{"compound": "Ca3Zn2P4", "space_group": "P21/c", "method": "ML-r2SCAN", "F_vib(100 K) [meV/atom]": 34.3}
{"compound": "BeZn3O4", "space_group": "I-42m", "method": "ML-r2SCAN+rVV10", "predicted band gap with SOC [eV]": 2.19}
{"compound": "GaRh2LaAs", "space_group": "Aem2", "method": "ML-r2SCAN", "L* value": 74.8}
{"compound": "GaBa2AgO4", "space_group": "I-42m", "method": "ML-r2SCAN shifted to the HSE06 gap", "energy at which direct absorption first reaches 1 per micrometre [eV]": 3.67}
{"compound": "CuGeSe", "space_group": "Pca2_1", "method": "ML-r2SCAN", "real permittivity ε′ at 633 nm": 8.5}
{"compound": "orthorhombic AlAgO2", "method": "ML-r2SCAN", "ZPE [meV/atom]": 68.5}
{"compound": "MnMgSbO6", "space_group": "P-31c", "method": "ML-r2SCAN+U", "current spin polarization [%]": 100}
{"compound": "SnInBa6", "space_group": "P1", "method": "ML-r2SCAN", "energy of formation including the spin-orbit interaction [eV atom⁻¹]": -0.38}
{"compound": "C14H13O5As", "space_group": "P-1", "method": "ML-r2SCAN + SOC", "VB spin splitting [meV]": 0.00}
{"compound": "Rb12Li2Pd3I6O7", "space_group": "Immm", "system": "at 300 K", "method": "ML-r2SCAN", "lattice contribution to the thermal conductivity with 100 nm grains [W m⁻¹ K⁻¹]": 0.56}
{"compound": "InSb4TeS", "space_group": "I-42m", "method": "ML-r2SCAN+rVV10", "DOS at the Fermi level [per eV per atom]": 0.313}
{"compound": "Co16Sc6As7", "space_group": "Fm-3m", "method": "ML-r2SCAN", "transverse sound velocity [km/s]": 3.48}
{"compound": "Rh2CaSi2", "space_group": "I4/mmm", "method": "ML-r2SCAN", "resistivity × MFP along the best axis [×10⁻¹⁶ Ω m²]": 13.1}
{"compound": "Sc6Mn7B28", "space_group": "P6/m", "method": "ML-r2SCAN", "energy by which FM order is favored over the best competing order [meV per magnetic atom]": -17}
{"compound": "Bi2KCs3O5", "space_group": "Cm", "method": "ML-r2SCAN+rVV10 shifted to the HSE06 gap", "optical anisotropy Δn in the long-wavelength limit": 0.076}
{"compound": "Ta2SrAg2BaO8", "space_group": "P-3", "system": "V_O", "method": "ML-HSE06", "remark": "further charges may be stable", "(+1/0) charge transition level below the CBM [eV]": 2.30}
{"compound": "C6H6N4NiS2", "space_group": "P2_12_12_1", "method": "ML-r2SCAN+rVV10 shifted to the HSE06 gap", "n (E ∥ c, λ = 589 nm)": 1.83}
{"compound": "BaCa3Po2Te3Pb", "space_group": "R-3m", "method": "ML-r2SCAN+rVV10 shifted to the HSE06 gap", "predicted absorption onset relative to the band gap [eV]": 0.305}
{"compound": "CaLaO2P2", "space_group": "P-3m1", "method": "ML-r2SCAN", "θ_Debye [K]": 393}
{"compound": "I4_1md NbAs(001)/Cmc2_1 Sr2Nb2O7(010), fit 2", "method": "ML-r2SCAN+rVV10 with HSE06 band edges", "remark": "this method failed a lab check", "p-type Schottky barrier [eV]": 4.12}
{"compound": "La4As3F", "space_group": "Cmmm", "method": "ML-r2SCAN+rVV10", "cohesive energy of the solid [eV atom⁻¹]": 5.51}
{"compound": "SnAlP3", "space_group": "Pnma", "method": "ML-r2SCAN + SOC", "valence-band spin-splitting coefficient α [eV Å]": 0.0000}
{"compound": "Ag3AlP2O8", "space_group": "C2/m", "method": "ML-r2SCAN + SOC", "VB spin splitting [meV]": 0.00}
{"compound": "Pt8RhNi2", "space_group": "C2/m", "method": "ML-r2SCAN", "reflectance (λ = 450 nm) [%]": 68.8}